crystal; theory; GB segregation free energy [eV]
Ti(Br) alloy at 450 K; ML-r2SCAN meta-GGA; -0.56
Ag(Y) alloy at 700 K; ML-r2SCAN meta-GGA; -0.39
Ag(Tl) alloy at 450 K; ML-r2SCAN meta-GGA; -0.27
Al(S) alloy at 500 K; ML-r2SCAN meta-GGA; -1.07
O in Pt at 600 K; ML-r2SCAN meta-GGA; -0.52
Rh(In) alloy at 650 K; ML-r2SCAN meta-GGA; -0.53
Ir in Pt at 600 K; ML-r2SCAN meta-GGA; 0.05
Mo in Ti at 450 K; ML-r2SCAN meta-GGA; -0.40
F solute in hcp Co at 900 K; ML-r2SCAN meta-GGA; -1.09
Ni(In) alloy at 750 K; ML-r2SCAN meta-GGA; -0.73
Cu(Au) alloy at 550 K; ML-r2SCAN meta-GGA; -0.33
Tl in Cu at 850 K; ML-r2SCAN meta-GGA; -0.72
Ti(Sc) alloy at 400 K; ML-r2SCAN meta-GGA; -0.12
Ag(Hg) alloy at 450 K; ML-r2SCAN meta-GGA; -0.15
Mo(In) alloy at 800 K; ML-r2SCAN meta-GGA; -0.90
Co(Bi) alloy at 750 K; ML-r2SCAN meta-GGA; -1.05